{"compound": "monoclinic NbO₆Rb₂Ta", "space_group": "Cm", "system": "(001) surface plane", "method": "ML-r²SCAN", "surface energy γ [J/m^2]": 0.55}
{"compound": "hexagonal Hf₅Se₃", "space_group": "P6₃/mcm", "system": "(112̄1) surface plane", "method": "ML-r²SCAN", "surface energy γ [J/m^2]": 0.95}
{"compound": "InGeSe3", "space_group": "P-31m", "system": "Ge vacancy, in the growth that favours it most", "method": "ML-r2SCAN+rVV10 with HSE06 band edges", "remark": "further charges may be stable", "energy of defect formation with the Fermi level at the gap centre [eV]": 1.34}
{"compound": "CaMoO4", "space_group": "I41/amd", "method": "ML-r²SCAN", "εs": 8.0}
{"compound": "Ca₀.₅Sr₀.₅HfO₃/PbSnO₃ heterojunction on BaTi₀.₂₅Ge₀.₇₅O₃(001)", "method": "an ML model of a dielectric-dependent hybrid + spin-orbit coupling", "remark": "this method failed a lab check", "conduction band step from Sr₀.₅Ca₀.₅HfO₃ to PbSnO₃ [eV]": -2.37}
{"compound": "orthorhombic Ba₂O₅Zn₃", "space_group": "Immm", "system": "(010) surface plane", "method": "an ML model of the study of adsorption in HSE06 (starting from r2SCAN's structures)", "adsorption energy E_ads of OH calculated with the HSE06 hybrid functional [eV]": 1.31}
{"compound": "La₂Hf₂O₇(110) on a Ga₂Te₅(121) substrate, fit 2", "method": "ML-r2SCAN+rVV10 with HSE06 band edges", "valence band step from Ga₂Te₅ to La₂Hf₂O₇ [eV]": -2.16}
{"compound": "orthorhombic FeMn₂MoO₆", "space_group": "Pna2₁", "method": "ML-r2SCAN and HSE06", "electronic dielectric constant": 6.05}
{"compound": "NaSb₀.₇₅Ta₀.₂₅O₃/SrSnO₃ heterojunction on NaTa₀.₂₅Sb₀.₇₅O₃(001)", "method": "an ML model of a dielectric-dependent hybrid + spin-orbit coupling", "remark": "this method failed a lab check", "valence band step from SrSnO₃ to NaTa₀.₂₅Sb₀.₇₅O₃ [eV]": -0.18}
{"compound": "Ca4Ni2Ge4O17", "space_group": "P1", "method": "ML-r2SCAN+U", "electron effective mass [m0]": 9.4}
{"compound": "amorphous Ge-Sb-Te-Bi (27 at.% Sb, 27 at.% Te and 6 at.% Bi, balance Ge)", "method": "ML-r²SCAN", "remark": "a learned potential made the glass", "static relative permittivity": 35.3}
{"compound": "a-SiO₂/(V,W)Ox/a-HfO₂ (V:W = 50:50 in the interlayer)", "method": "ML-r²SCAN", "remark": "a learned potential made the glass; this method failed a lab check; the HfO2 is largely crystalline", "threshold voltage shift [V]": -0.216}